Machine-learning estimates for real and hypothetical materials.

- SrFeTaP2 (strontium iron tantalum phosphide) (Pmmm, no. 47): ML-DFT-r2SCAN shear modulus μ 44 GPa
- Gd3BiO7 (Cmcm), interstitial O: ML-r²SCAN with HSE06 band edges (remark: further charges may be stable) trap level E<sub>t</sub> − E<sub>v</sub> (+/0) 0.9 eV
- In0.9375Ga0.0625P/In0.3125Ga0.6875Sb on MgS0.1875Se0.8125(110): ML-HSE06 + spin-orbit coupling (remark: this method failed a lab check) E<sub>v</sub>(In<sub>0.9375</sub>Ga<sub>0.0625</sub>P) - E<sub>v</sub>(In<sub>0.3125</sub>Ga<sub>0.6875</sub>Sb) -1.4 eV
- GaAs/Zn0.3125Mg0.6875S0.875Te0.125 on Si0.6875Ge0.3125(001): ML-HSE06 + spin-orbit coupling (remark: this method failed a lab check) E<sub>c</sub>(Zn<sub>0.3125</sub>Mg<sub>0.6875</sub>S<sub>0.875</sub>Te<sub>0.125</sub>) - E<sub>c</sub>(GaAs) 0.2 eV